Formula, Method, Dens. [g/cm^3]
amorphous As0.17S0.83, an ML model of a learned potential, 2.4
amorphous As58Ge18Se13Te11, an ML model of a learned potential, 4.8
amorphous La0.51Si0.38Ti0.11O1.745, an ML model of a learned potential, 4.8
amorphous Si0.08Sb0.05Te0.75Se0.12, an ML model of a learned potential, 5.3